Surrogate-model predictions

β-Ga2O3, nearest-neighbour pair of a vacancy on the Ga sublattice and an extra Na atom between lattice sites by ML-estimated HSE06 (remark: shallow levels aren't counted) => transition level above valence band (0/-1) 1.38 eV
cubic Y2O3, nearest-neighbor pair of a potassium atom at an interstitial site and substitutional aluminum on the yttrium sublattice by surrogate HSE06 => neutral-state association energy 0.97 eV
rutile SnO2 (space group P42/mnm), silver on the tin site next to a V_O vacancy by surrogate HSE06 => binding energy (positive if they attract) (between neutral defects) 5.15 eV
α-quartz SiO2, Ag_Si-Ge_Si complex by estimated HSE06 => binding energy of the complex formed via Ag_Si(-3) + Ge_Si(0) → Ag_Si–Ge_Si(-3) 0.08 eV
InGaZnO4 (space group P2/m), interstitial Ta atom [+2], ordered crystalline by ML-r2SCAN => rate-limiting migration barrier 1.14 eV
TaN (space group P-6m2), Mn_N–V_N pair, WC-type by ML-r2SCAN => migration energy 4.69 eV
SnO (space group P4/nmm), La in interstitial configuration carrying total charge +3, tetragonal by ML-predicted r2SCAN => hopping barrier for long-range diffusion 1.12 eV
monoclinic ZrO2, H_i interstitial beside substitutional rhenium on the zirconium sublattice by ML-predicted HSE06 (remark: shallow levels aren't counted) => +2/+1 thermodynamic level (from VBM) 3.46 eV
diamond, Cl atom at an interstitial site beside Si in place of one C atom by surrogate HSE06 (remark: shallow levels aren't counted) => transition level above valence band (0/-1) 4.19 eV
θ-Al2O3 (space group C2/m), nearest-neighbor pair of an Al_i interstitial and a Nb atom occupying an Al site by ML-HSE06 => binding energy (positive if they attract) (Nb_Al(+2) + Al_i(+3) → Nb_Al–Al_i(+5)) -2.1 eV
TaC, Mo(C) diffusing via V(C), rock-salt by ML-predicted r2SCAN => kinetic barrier to long-range diffusion 3.95 eV
diamond-cubic Ge, Si on Ge's site next to interstitial Mn by ML-HSE06 => fixed-charge binding energy (q = +2) 0.04 eV
cuprite Cu2O, one H atom in an interstitial position and P occupying one O site on neighbouring sites by estimated HSE06 => binding energy for all-neutral constituents 1.44 eV
4H-SiC, C_i-Co_i pair by estimated HSE06 (remark: shallow levels aren't counted) => +1/0 ionization level above the VBM 1.77 eV
wurtzite GaN (space group P63mc), nearest-neighbour pair of one Sr atom in place of a host Ga atom and Zn occupying one Ga site by ML-predicted HSE06 => binding energy (positive if they attract) (between neutral defects) 0.72 eV
polar orthorhombic HfO2, Br_O-V_Hf pair by surrogate HSE06 => binding energy (attraction positive) for Br_O(+1) + v_Hf(-2) → Br_O–v_Hf(-1) 3.23 eV
bixbyite In2O3, Be at a site normally held by In next to Be on the In sublattice by ML-estimated HSE06 (remark: shallow levels aren't counted) => (-1/-2) level measured from the valence band maximum 1.81 eV
HfZrO4 (space group Pc), K atom occupying a Zr site paired with Mg in place of one Hf atom, an ordered alloy by ML-HSE06 => fixed-charge binding energy (q = -3) 0.68 eV
sphalerite-type CdTe, substitutional As on the Te site paired with Si on the Cd sublattice at nearest-neighbour distance by estimated HSE06 => charge-neutral pair binding energy 1.96 eV
MgO (space group Fm-3m), one P atom in place of a host Mg atom adjacent to Ni on the Mg sublattice by estimated HSE06 (remark: shallow levels aren't counted) => transition level for -2/-3 relative to the VBM 6.21 eV
BN, Ge_B + V_B complex, q = -2, zinc-blende by ML-r2SCAN => diffusion barrier 3.56 eV
wurtzite BeO, nearest-neighbor pair of Ge substituting for Be and a C atom occupying an O site by ML-predicted HSE06 => charge-conserving binding energy for C_O(0) + Ge_Be(+2) → C_O–Ge_Be(+2) 1.63 eV
zinc-blende InP (space group F-43m), V_P-O_i pair by ML-predicted HSE06 => binding energy when E_F lies at the conduction band's bottom 1.01 eV
orthorhombic Si2N2O, interstitial Cu atom immediately neighbouring Nb on the Si sublattice by ML-estimated HSE06 (remark: shallow levels aren't counted) => ε(0/-2) − E_V 5.48 eV